RbSmSe2(10-14)/Pd3P2S8(0001) junction
functional: ML-r²SCAN+rVV10 with HSE06 band edges
remark: 4f levels left out
valence offset (film less substrate): 1.95 eV

NiBr2(0001)/triclinic HfZrO4(001) [baddeleyite (001)] junction
functional: ML-r²SCAN+rVV10 with HSE06 band edges
valence offset (film less substrate): 0.78 eV

cubic CsPbBr3(100)/AlAs(110) junction
functional: ML-r²SCAN+rVV10 with HSE06 band edges
valence offset (film less substrate): -0.06 eV

P21/m HfS3(001) on R-3m MgAl2Se4(0001)
functional: ML-r²SCAN+rVV10 with HSE06 band edges
valence offset (film less substrate): -1.30 eV